A fitted model's guesses for materials that may not exist.

At the ML-r2SCAN+rVV10 with HSE06 band edges level, platinum(100) [Fm-3m] deposited on disilicon dinitride oxide (010) [Cmc21] (remark: this method failed a lab check) shows an n-type SBH of 4.67 eV.
According to ML-r2SCAN+rVV10 with HSE06 band edges, TaIr3(111) [Pm-3m] deposited on gold(III) oxide (010) [Fdd2] (remark: this method failed a lab check) has an n-type SBH of 1.24 eV.
At the ML-r2SCAN+rVV10 with HSE06 band edges level, YPt2(110) [Fd-3m] deposited on aluminum fluoride (11-20) [R-3c] (remark: this method failed a lab check) shows an n-type SBH of 3.01 eV.
According to ML-r2SCAN+rVV10 with HSE06 band edges, Pm-3m ZrRu(100) on Pnma YAlO3(100) (remark: this method failed a lab check) has an n-type SBH of 2.72 eV.